{"compound": "Te₂SeO₇", "space_group": "Pmn2₁", "system": "manganese-on-tellurium substitution", "method": "ML-DD-RSH-CAM", "remark": "further charges may be stable", "acceptor level (−/0) below E_c [eV]": 3.4}